Properties predicted by machine learning (not first-principles results).

We ran ML-r2SCAN meta-GGA on K3AsS3 (space group P213) and found that its modulus of rigidity is 8.8 GPa.